Within ML-r2SCAN, ZnAl2Se4 in #7 (at 300 K) is found to have a lattice thermal conductivity κL of 7.6 W m-1 K-1.
CaCu2Pb3W2O12 in #14 (at 300 K) was studied in ML-r2SCAN+U, where its lattice thermal conductivity κL equals 1.22 W m-1 K-1.